Output of a DFT surrogate for materials that may not exist (not calculations):

We ran ML-r2SCAN on Cs2Pb3 (No. 15) (remark: without LO-TO splitting) and found that its maximum zone-center phonon frequency (no LO-TO splitting) is 128 1/cm.
When BIn2S6Tl (No. 83) is calculated with ML-r2SCAN (remark: without LO-TO splitting), the maximum zone-center phonon frequency (no LO-TO splitting) is 679 1/cm.